Estimated by a model fitted to DFT

Q: What does ML-estimated r2SCAN+rVV10 give for the hexagonal Pt<sub>2</sub>Si<sub>3</sub>(0001)/β-BaCu<sub>4</sub>S<sub>3</sub>(010) interface (remark: this method failed a lab check: work of separation)?
A: The separation work is 1.1 J m-2.